These calculated values have been blurred a little, so none is exact.

Within the approximate hybrid DFT (HSE06) approximation, the binding energy (positive if they attract) (between neutral defects) for the P–Se complex (P_S–Se_S) in molybdenite (molybdenum disulfide) (No. 194) (remark: P_S–Se_S(-1) has its parts in two layers) takes the value -0.29 eV.
Approximate hybrid DFT (HSE06) binding energy (positive if they attract) (between neutral defects) for Li on Zn's site next to a vacancy of Zn in wurtzite ZnO (P63mc) (remark: a level of Li_Zn(0) may be missing; Li_Zn probably holds its hole too weakly here): 0.35 eV.
What does approximate hybrid DFT (HSE06) give for the binding energy (positive if they attract) (between neutral defects) of La on Hf's site next to Ti on Hf's site in HfZrO4 (Pc, an ordered alloy)? 0.50 eV.
In the case of the Ti–Y complex (Ti_Al–Y_Al) in aluminum nitride, the binding energy (positive if they attract) (between neutral defects) from approximate hybrid DFT (HSE06) is 0.58 eV.
The approximate hybrid DFT (HSE06) prediction for the binding energy (positive if they attract) (between neutral defects) of the Ag–Ga complex (Ag_Cd–Ga_Cd) in cadmium telluride is 1.32 eV.
Next is the Al–H complex (Al_Y–H_i) in cubic yttrium oxide, where approximate hybrid DFT (HSE06) puts the binding energy (positive if they attract) (between neutral defects) at 0.08 eV.
In approximate hybrid DFT (HSE06), the binding energy (positive if they attract) (between neutral defects) associated with the N–O complex (N_P–O_P) in gallium phosphide is 0.39 eV.
The value we adopt for the approximate hybrid DFT (HSE06) binding energy (positive if they attract) (between neutral defects) of the La–Ta complex (La_Hf–Ta_Hf) in ferroelectric orthorhombic hafnium oxide is 4.0 eV.
[approximate hybrid DFT (HSE06)] The binding energy (positive if they attract) (between neutral defects) for the Sn–vacancy complex (Sn_Ga–V_As) in gallium arsenide (remark: Sn_Ga–v_As can rearrange into a lower defect; v_As can rearrange into a lower defect) is about 1.79 eV.
Our approximate hybrid DFT (HSE06) estimate of the binding energy (positive if they attract) (between neutral defects) for the Hf–Hf complex (Hf_Si–Hf_Si) in α-quartz silica (No. 154) is about -0.4 eV.
In approximate hybrid DFT (HSE06), the binding energy (positive if they attract) (between neutral defects) associated with the Si–vacancy complex (Si_In–V_O) in bixbyite indium oxide is 0.53 eV.
Result for the C–La complex (C_O–La_Hf) in monoclinic hafnium oxide, approximate hybrid DFT (HSE06) level, binding energy (positive if they attract) (between neutral defects): 3.0 eV.
Approximate hybrid DFT (HSE06) | the S–vacancy complex (S_As–V_In) in CuAu-type In0.5Ga0.5As (an ordered alloy) (remark: v_In can rearrange into a lower defect) | binding energy (positive if they attract) (between neutral defects) | 1.52 eV
